Surrogate-model predictions

1. monoclinic HfO2, N occupying one O site directly beside interstitial N: surrogate HSE06 (remark: shallow levels aren't counted) transition level for +4/+2 relative to the VBM 1.02 eV
2. 2H-MoS2 in P63/mmc, complex of the O_S substitutional defect and As at a site normally held by Mo at nearest-neighbour separation: ML-predicted HSE06 (remark: shallow levels aren't counted) transition level above valence band (0/-1) 0.23 eV